Crystal	Symmetry	Theory	Refractive index at 589 nm
Cu2AgF8	P2_1/c, no. 14	ML-r2SCAN shifted to the HSE06 gap	2.15
RhCdRbF6	Imma, no. 74	ML-r2SCAN shifted to the HSE06 gap	1.61
BaLiPSe4	Pnma, no. 62	ML-r2SCAN shifted to the HSE06 gap	2.49
Ba2B5O9(OH)	P21/c	ML-r2SCAN shifted to the HSE06 gap	1.67
RhInSe3	C2/m, no. 12	ML-r2SCAN shifted to the HSE06 gap	4.36
calcium orthoarsenate	P2_1/c, no. 14	ML-r2SCAN shifted to the HSE06 gap	1.72
yttrium gallium borate	R32, no. 155	ML-r2SCAN shifted to the HSE06 gap + SOC	1.79
thallic fluoride	P-3c1, no. 165	ML-r2SCAN shifted to the HSE06 gap + SOC	1.84
BiSnMgNa2Sb	P3m1, no. 156	ML-r2SCAN+rVV10 shifted to the HSE06 gap	4.56
Zn2CaAs2	P-3m1, no. 164	ML-r2SCAN shifted to the HSE06 gap	3.74
NbVO4	C2/c	ML-r2SCAN+U shifted to the HSE06 gap	2.50
PbAg2GeSe4	P2_1/c, no. 14	ML-r2SCAN+rVV10 shifted to the HSE06 gap	3.72
Bi4HgO7	C2/m	ML-r2SCAN shifted to the HSE06 gap	2.52
C13H11ClN2O3Te	P2_1, no. 4	ML-r2SCAN+rVV10 shifted to the HSE06 gap	1.99
TlNaRb2Br4	P2/m, no. 10	ML-r2SCAN+rVV10 shifted to the HSE06 gap	1.81
MoAl2BaO6	C2/c, no. 15	ML-r2SCAN shifted to the HSE06 gap	1.98
CeLaO2I2	P4mm, no. 99	ML-r2SCAN shifted to the HSE06 gap	2.02
TiAlCaF6	C2/c, no. 15	ML-r2SCAN+U shifted to the HSE06 gap	1.47
ZrBi2NiO6	R3, no. 146	ML-r2SCAN shifted to the HSE06 gap	2.40
K3Cu3Nb2Se8	C2/c	ML-r2SCAN+rVV10 shifted to the HSE06 gap	2.69
In5RbS8	C2/m, no. 12	ML-r2SCAN+rVV10 shifted to the HSE06 gap	2.70
IrAgZn3K3F15	C2/c, no. 15	ML-r2SCAN shifted to the HSE06 gap	1.64
Cs3Pu3Mn4O19	P312	ML-r2SCAN shifted to the HSE06 gap	2.24
Si4H6O3	P2_1/c, no. 14	ML-r2SCAN+rVV10 shifted to the HSE06 gap	1.72